Predictions of a model fitted to DFT for known or invented materials

[ML-r2SCAN] Cs2KZnF6 in Fm-3m: energy of formation = -2.65 eV/atom
[ML-r2SCAN+rVV10 with HSE06 band edges] tetragonal CdZnTe2 (100) [zincblende (110)]/tetragonal CsN3 (110) interface: valence offset (film less substrate) = 0.34 eV
[ML-r2SCAN] RhRuCu2O5 in P1, No. 1: energy of formation = -0.87 eV/atom
[ML-r2SCAN+rVV10] C7H7N3O2 in Pc, No. 7: mean electron mass = 5.8 m_e
[ML-r2SCAN+rVV10] Cs4TeBr2 in I-42d, No. 122: predicted band gap = 2.49 eV
[an ML model of a dielectric-dependent hybrid + spin-orbit coupling] LaGa0.25Sc0.75O3/LaScO3 on NaNbO3(001) (remark: this method failed a lab check): electron barrier from the first layer into the second = -0.23 eV
[ML-r2SCAN+rVV10] Fd-3m TiW(110) [bcc (110)] on Fm-3m VN(100) (remark: this method failed a lab check): work of separation = 3.70 J/m²
[ML-r2SCAN+rVV10 with HSE06 band edges] monolayer BiOBr contacted by NiTe2 (remark: this method failed a lab check): electron barrier = -0.15 eV
[ML-r2SCAN+rVV10] glassy Ge52Si6Te7Se35 (remark: a learned potential made the glass): density = 4.79 g/cm³
[ML-PBEsol] Ni5AlSb in P4/mmm, (112) surface: work function = 4.84 eV
[ML-r2SCAN] Zn3Al5ScTe12 in Fddd, No. 70: bulk modulus = 32.3 GPa
[ML-r2SCAN] WRe3N in Pmm2: plasma frequency = 4.72 eV